Machine-learning estimates, not calculations

{"formula": "Ga2O3", "case": "diffusing Co interstitials in the +2 charge state, β-phase", "xc": "ML-estimated HSE06", "migration enthalpy [eV]": 0.34}